Estimates from a network trained on simulations for known or invented materials (not first-principles results).

We ran ML-DFT-r2SCAN on La2S2N5 in P4/mmm and found that its imaginary dielectric function ε_2 (interband only) at 2 eV is 1.96.
When La3In4GaCu6Sn in R3m is calculated with ML-DFT-r2SCAN, the imaginary dielectric function ε_2 (interband only) at 2 eV is 14.9.
We ran ML-DFT-r2SCAN on InWIrPd in P6/mmm and found that its imaginary dielectric function ε_2 (interband only) at 2 eV is 22.0.
We ran ML-DFT-r2SCAN on LaRh2In in P63/mmc and found that its imaginary dielectric function ε_2 (interband only) at 2 eV is 18.5.